Machine-learning estimates, not calculations

Compound; Functional; Remark; Result
ZrC(100) [Fm-3m]/AgInSe2(110) [I-42d]; ML-estimated r2SCAN+rVV10; this method failed a lab check: work of separation; interface separation energy 0.85 J/m²
P6/mmm ScB2(0001) on I4/mmm Pr2O2Te(103); ML-estimated r2SCAN+rVV10; this method failed a lab check: work of separation; interface separation energy 1.99 J/m²
LuIr2(111) [Fd-3m]/Re(10-11) [P6_3/mmc]; ML-estimated r2SCAN+rVV10; -; interface separation energy 5.33 J/m²
TiSe(10-10) [P6_3/mmc]/RuGa2(111) [Fddd]; ML-estimated r2SCAN+rVV10; this method failed a lab check: work of separation; interface separation energy 1.35 J/m²
KMgF3(100) [Pm-3m]/NaYS2(0001) [R-3m]; ML-estimated r2SCAN+rVV10; -; interface separation energy 0.75 J/m²
Tl(0001) coating on NiSi(011); ML-estimated r2SCAN+rVV10; this method has passed no lab check, and failed one on pairs that react; work of interfacial separation per unit area 1.43 J/m²
RuGa2(010) [Fddd]/ZnPdF6(0001) [R-3]; ML-estimated r2SCAN+rVV10; -; interface separation energy 3.47 J/m²
ZrPtGe(001) [Pnma]/CaMg2Sb2(0001) [P-3m1]; ML-estimated r2SCAN+rVV10; this method failed a lab check: work of separation; interface separation energy 1.8 J/m²
P6/mmm Li3N(10-10) on I4/mcm Ba3TiS5(001); ML-estimated r2SCAN+rVV10; -; interface separation energy 0.56 J/m²
Ba2ZrS4(001) [I4/mmm]/TaON(100) [P2_1/c]; ML-estimated r2SCAN+rVV10; -; interface separation energy 1.08 J/m²
Ru(10-10) [P6_3/mmc]/BiInO3(100) [Pna2_1]; ML-estimated r2SCAN+rVV10; this method failed a lab check: work of separation; interface separation energy 2.24 J/m²
SrCl2(111) [Fm-3m]/CuGaS2(101) [I-42d]; ML-estimated r2SCAN+rVV10; -; interface separation energy 0.29 J/m²
Fm-3m CoSi2(110) on Pnma Ni2Ge(001); ML-estimated r2SCAN+rVV10; -; interface separation energy 4.2 J/m²
Ba3SnO(100) [Pm-3m]/NbP(103) [I4_1md]; ML-estimated r2SCAN+rVV10; -; interface separation energy 1.75 J/m²
Zr(0001) [P6_3/mmc]/Ta2B(001) [I4/mcm]; ML-estimated r2SCAN+rVV10; -; interface separation energy 4.51 J/m²
Pm-3m Ti3InN(100) on P63/mmc Zr2InN(0001); ML-estimated r2SCAN+rVV10; -; interface separation energy 3.76 J/m²
YbPd(110) [Pm-3m]/ScRh3(111) [Pm-3m]; ML-estimated r2SCAN+rVV10; -; interface separation energy 2.92 J/m²
TiRe(110) [Pm-3m]/InGaSb2(001) [P-4m2] [zincblende (100)]; ML-estimated r2SCAN+rVV10; this method failed a lab check: work of separation; interface separation energy 2.78 J/m²
WC(11-20) [P-6m2]/Fe2O3(01-12) [R-3c]; ML-estimated r2SCAN+rVV10; this method failed a lab check: work of separation; interface separation energy 3.3 J/m²
CrSb(0001) [P6_3/mmc]/V2MoO8(010) [Cmm2]; ML-estimated r2SCAN+rVV10; this method failed a lab check: work of separation; interface separation energy 3.3 J/m²
CuZn(110) coating on Sr-ended SrZrO3(101); ML-estimated r2SCAN+rVV10; this method failed a lab check: a work of adhesion's change between two substrates; work of interfacial separation per unit area 1.08 J/m²
Cr(110) on SiC(110) (zinc blende structure); ML-estimated r2SCAN+rVV10; this method failed its lab check; work of interfacial separation per unit area 3.85 J/m²
BAs(111)A [F-43m]/Sc2O2S(0001) [P6_3/mmc]; ML-estimated r2SCAN+rVV10; -; interface separation energy 1.78 J/m²
PtSe2(0001) [P-3m1]/TaN(10-11) [P-6m2]; ML-estimated r2SCAN+rVV10; -; interface separation energy 2.23 J/m²
SrIn2P2(0001) [P6_3/mmc]/Ag5SbS4(110) [Cmc2_1]; ML-estimated r2SCAN+rVV10; -; interface separation energy 1.37 J/m²
HoRh(100) [Pm-3m]/MgGeN2(010) [Pna2_1]; ML-estimated r2SCAN+rVV10; this method failed a lab check: work of separation; interface separation energy 2.7 J/m²
As(0001) [R-3m]/FeNi3(111) [Pm-3m]; ML-estimated r2SCAN+rVV10; -; interface separation energy 1.83 J/m²
GaSe(0001) [P-6m2]/Al2TiO5(010) [Cmcm]; ML-estimated r2SCAN+rVV10; -; interface separation energy 0.31 J/m²
AlB2(10-12) [P6/mmm]/V2B3(010) [Cmcm]; ML-estimated r2SCAN+rVV10; -; interface separation energy 5 J/m²
NbO(100) [Pm-3m]/Rb2HgO2(001) [I4/mmm]; ML-estimated r2SCAN+rVV10; this method failed a lab check: work of separation; interface separation energy 1.63 J/m²
HfO2(111) [Fm-3m]/ZnF2(110) [P4_2/mnm]; ML-estimated r2SCAN+rVV10; -; interface separation energy 1.09 J/m²
Cr(110) on Sr-ended SrZrO3(010) (orthorhombic perovskite structure); ML-estimated r2SCAN+rVV10; this method failed a lab check: a work of adhesion's change between two substrates; work of interfacial separation per unit area 1.3 J/m²